## Ni(001) on CeO2(110) (fluorite structure)
ML-r2SCAN+rVV10 results
remark: this method failed a lab check
ideal work of separation: 2.05 J m⁻²

## Sn2PtBa3 (P4mm, No. 99)
ML-DFT (r2SCAN) results
plasma frequency: 2.18 eV

## AgAlO2 (R-3m, No. 166)
ML-DFT (r2SCAN) results
average electron effective mass: 0.51 m0

## Ru2B3 contact to β-Ga2O3(100)
ML-r2SCAN with HSE06 band edges results
remark: this method failed a lab check
Schottky barrier height for electrons: 0.38 eV

## TmRhGe (Pnma), (100) surface
ML-DFT (r2SCAN) results
vacuum work function: 2.77 eV

## Hf4Co2IrPtW (Fmm2)
ML-DFT (r2SCAN) results
plasma frequency: 2.76 eV

## HfZn2Cu11Ag9Ge3 (Cm, No. 8)
ML-DFT (r2SCAN) results
plasma frequency: 4.39 eV

## BaTiO3–SrSn0.75Hf0.25O3 heterointerface, strained to Sr0.5Pb0.5Sn0.75Ti0.25O3 (001)
an ML model of a dielectric-dependent hybrid + SOC results
remark: this method failed a lab check
valence-band offset (BaTiO3 minus SrHf0.25Sn0.75O3): 0.95 eV

## ZrNi2Ga contact to O-terminated diamond(001)
ML-r2SCAN with HSE06 band edges results
remark: this method failed a lab check
Schottky barrier height for electrons: 3.33 eV

## NaPuMoO4(WO4) (I-4, No. 82)
ML-DFT (r2SCAN) results
predicted E_gap: 0.51 eV

## In2AsP (P-4m2, No. 115), copper interstitial defect (Cu_i)
an ML model of the study of a defect (r2SCAN+rVV10, against HSE06's band edges) results
remark: further charges may be stable
defect formation enthalpy at mid-gap E_F under the growth conditions most favourable to the defect: 0.91 eV

## amorphous Al0.29Na0.27La0.24Si0.2Ox
ML-r2SCAN with HSE06's shift results
remark: a learned potential made the glass; this method failed a lab check
predicted E_g (Tauc): 5.87 eV

## Y5Mo (C2/m, No. 12), (001)-oriented surface
ML-DFT (r2SCAN) results
vacuum work function: 3.00 eV

## BaSrCaMgGe2O8 (P3m1, No. 156), (10-11)-oriented surface
ML-DFT (r2SCAN) results
surface energy: 1.13 J m⁻²

## amorphous Sn0.73Ge0.15Na0.12Ox
ML-DFT (r2SCAN) results
remark: a learned potential made the glass
ε_s: 13.1

## PuPbO4 (P1, No. 1), temperature: 300
ML-DFT (r2SCAN) results
isotopically pure average lattice thermal conductivity at 300 K (r2SCAN, BTE): 2.12 W m⁻¹ K⁻¹